# Approximate values from a learned model (not simulated directly)

With ML-DFT-r2SCAN, we obtain for amorphous TiMgON (26.6 at.% Ti, 15 at.% Mg, 38.5 at.% O and 19.8 at.% N) (remark: a learned potential made the glass) a predicted gap with tail states of 2.19 eV. With ML-DFT-r2SCAN, we obtain for amorphous lanthanum silicon titanium scandium oxide (Si/(La+Si+Ti+Sc) = 0.33, Ti/(La+Si+Ti+Sc) = 0.11, Sc/(La+Si+Ti+Sc) = 0.1) (remark: a learned potential made the glass) a predicted gap with tail states of 3.79 eV. With ML-DFT-r2SCAN, we obtain for amorphous silicon aluminum magnesium oxide (Al/(Si+Al+Mg) = 0.36, Mg/(Si+Al+Mg) = 0.08) (remark: a learned potential made the glass) a predicted gap with tail states of 4.55 eV. With ML-r2SCAN+D3, we obtain for amorphous Se-Sb (16 at.% Sb, balance Se) (remark: a learned potential made the glass) a predicted gap without tail states of 1.17 eV. With ML-DFT-HSE06, we obtain for amorphous tantalum silicon aluminum oxide (Si/(Ta+Si+Al) = 0.36, Al/(Ta+Si+Al) = 0.05) (remark: a learned potential made the glass) a predicted gap with tail states of 4.89 eV. With ML-DFT-r2SCAN, we obtain for amorphous Te38Al36Mg26 oxynitride with 36% N (remark: a learned potential made the glass) a predicted gap with tail states of 2.13 eV. With ML-DFT-HSE06, we obtain for amorphous Te-Ge-Si-Se (31 at.% Ge, 16 at.% Si and 11 at.% Se, balance Te) (remark: a learned potential made the glass) a predicted gap without tail states of 1.51 eV. With ML-DFT-HSE06, we obtain for amorphous Si64La21Ta15 oxynitride with 15% N (remark: a learned potential made the glass) a predicted gap with tail states of 4.37 eV. With ML-DFT-HSE06, we obtain for amorphous Si45Mg33Y22 oxynitride with 7% N (remark: a learned potential made the glass) a predicted gap with tail states of 4.89 eV. Calculations on amorphous Si14Ge4Te70Se12 with ML-DFT-HSE06 (remark: a learned potential made the glass) yield a predicted gap without tail states of 1.48 eV. Calculations on amorphous As-Si-Se-S (28 at.% Si, 28 at.% Se and 9 at.% S, balance As) with ML-DFT-HSE06 (remark: a learned potential made the glass) yield a predicted gap without tail states of 2.28 eV. Calculations on amorphous Te-As-Se-Si (29 at.% As, 20 at.% Se and 11 at.% Si, balance Te) with ML-DFT-HSE06 (remark: a learned potential made the glass) yield a predicted gap without tail states of 1.71 eV. Calculations on amorphous Te-Sb-Se-As (15 at.% Sb, 12 at.% Se and 10 at.% As, balance Te) with ML-r2SCAN+D3 (remark: a learned potential made the glass) yield a predicted gap without tail states of 0.94 eV. Calculations on amorphous Se76Al24 oxide with ML-DFT-HSE06 (remark: a learned potential made the glass) yield a predicted gap with tail states of 4.50 eV. Calculations on amorphous SiMgON (33.2 at.% Si, 4.5 at.% Mg, 44.8 at.% O and 17.4 at.% N) with ML-DFT-HSE06 (remark: a learned potential made the glass) yield a predicted gap with tail states of 4.65 eV. Calculations on amorphous Se-As-Ge-Si (19 at.% As, 18 at.% Ge and 13 at.% Si, balance Se) with ML-DFT-HSE06 (remark: a learned potential made the glass) yield a predicted gap without tail states of 2.15 eV. Calculations on amorphous SiScON (31.9 at.% Si, 5.2 at.% Sc, 45.3 at.% O and 17.6 at.% N) with ML-DFT-HSE06 (remark: a learned potential made the glass) yield a predicted gap with tail states of 4.41 eV. Calculations on amorphous SiSrYON (26.2 at.% Si, 9.4 at.% Sr, 5.3 at.% Y, 37.8 at.% O and 21.3 at.% N) with ML-DFT-HSE06 (remark: a learned potential made the glass) yield a predicted gap with tail states of 4.30 eV. Calculations on amorphous Ge26Si7As5Te32Se30 with ML-DFT-HSE06 (remark: a learned potential made the glass) yield a predicted gap without tail states of 1.63 eV. Calculations on amorphous As57Ta43 oxide with ML-DFT-r2SCAN (remark: a learned potential made the glass) yield a predicted gap with tail states of 3.50 eV. With ML-r2SCAN+D3, we obtain for amorphous S-Sb-Ga (18 at.% Sb and 9 at.% Ga, balance S) (remark: a learned potential made the glass) a predicted gap without tail states of 1.33 eV. With ML-DFT-r2SCAN, we obtain for amorphous SiTaYON (27.9 at.% Si, 6.6 at.% Ta, 2.2 at.% Y, 38.6 at.% O and 24.7 at.% N) (remark: a learned potential made the glass) a predicted gap with tail states of 2.48 eV. Calculations on amorphous Sb31Si11Ga13Te41Se4 with ML-DFT-HSE06 (remark: a learned potential made the glass) yield a predicted gap without tail states of 1.44 eV. Calculations on amorphous SiTiON (27.5 at.% Si, 6.9 at.% Ti, 59.8 at.% O and 5.9 at.% N) with ML-DFT-HSE06 (remark: a learned potential made the glass) yield a predicted gap with tail states of 3.75 eV.